According to ML-r2SCAN, Na2SiO3 [Pnma] has a hole mass of 5.6 m_e.
At the ML-r²SCAN+rVV10 level, Cs2LiLaI6 [R3] shows a hole mass of 2.79 m_e.
At the ML-r2SCAN level, amorphous Ga9Te91 (remark: a learned potential made the glass) shows a static dielectric constant of 35.0.
According to ML-PBEsol, the (203) Be3Cr4B surface [No. 123] has a surface energy of 3.23 J/m2.
According to ML-r2SCAN, a-SiO2 with a NbPt overlayer (remark: a learned potential made the glass) has a unrelaxed work of separation of 1.30 J/m².
At the ML-RPBE level, the (111) Ru4Ga7MgTi4 surface [No. 71] shows an adsorption energy of H by RPBE of -0.57 eV.
According to ML-r²SCAN+rVV10, Tl(0001) on W-ended W2B(001) (CuAl2 structure) (remark: this method failed a lab check) has a work of separation of 2.24 J/m².
At the ML-r²SCAN with HSE06 band edges level, the PtSn2–diamond(111) interface (remark: this method failed a lab check) shows an electron barrier of 4.14 eV.
At the ML-r²SCAN+U level, InCoO3 [No. 194] (remark: without LO-TO splitting) shows a top optical phonon of 711 cm-1.
According to an ML model of the study of adsorption in HSE06 (starting from r²SCAN's structures), the (103) surface of LaCdNiIr8W5 [I-4m2] has an adsorption energy of N by HSE06 of -1.53 eV.
At the ML-r2SCAN level, CoAl5Mg2O11 [No. 2] shows an electronic permittivity of 3.48.
According to ML-HSE06+SOC, the Zn0.75Hg0.25S/Ga0.5Al0.5As heterojunction on a (110) InAs0.3125P0.6875 substrate (remark: this method failed a lab check) has an electron barrier from the first layer into the second of 0.60 eV.
At the ML-r²SCAN+rVV10 with HSE06 band edges level, Pt3Sn(111) on KBr(001) (rock salt structure) shows an electron barrier of 3.01 eV.
According to ML-r²SCAN+rVV10, Ti3SiC2(10-12) covered by CuInSe2(101), fit 3 (remark: this method failed a lab check) has a work of separation of 1.78 J/m².
At the ML-r2SCAN level, YNbO4 (yttrium orthoniobate) [No. 30] shows a static permittivity of 20.8.
At the ML-r²SCAN+rVV10 level, MgHgS2 [P3m1] shows a mean electron mass of 0.168 m_e.
At the ML-r²SCAN+rVV10 level, MgAgRbSe2 [No. 67] shows a mean electron mass of 0.33 m_e.
At the ML-DD-RSH-CAM level, carbon replacing nitrogen in ScCdON [No. 29] (remark: further charges may be stable) shows a transition level above valence band (+1/0) of 1.29 eV.
According to ML-r²SCAN with HSE06 band edges, the Rh3Te2–GaSb(001) interface (remark: this method failed a lab check) has an electron barrier of 0.50 eV.
At the ML-r²SCAN+rVV10 with HSE06 band edges level, Si vacancy in BaGeSiS4 [P21/m] (remark: further charges may be stable) shows a transition level above valence band (+1/0) of 0.86 eV.
At the ML-r²SCAN+rVV10 level, Ba6SeSb2 [No. 14] shows an energy of formation of -1.21 eV/atom.
At the ML-r2SCAN level, a-Al2O3 with a crystalline Ru3Nb overlayer, interfacial oxygen 7 nm⁻² (remark: a learned potential made the glass; this method failed a lab check) shows an effective work function of 5.21 eV.
According to ML-r2SCAN, Ni and Ge on each other's sites in MgNiGe [Pnma] (charge: 0) has an energy to exchange two nearby atoms of 1.73 eV.
According to ML-HSE06+SOC, AlSb/CdSe0.1875Te0.8125 on CdTe(001) (remark: this method failed a lab check) has a hole barrier from the first layer into the second of 0.53 eV.